Calculated results with some random noise added

monoclinic HfO2 in P21/c, Mg on Hf's site next to W on Hf's site by approximate HSE06 hybrid DFT (remark: some electrons of W_Hf(-3) may be the host's own) → E_b for n-type limit, E_F = E_c (energy cost of separating the pair) -0.28 eV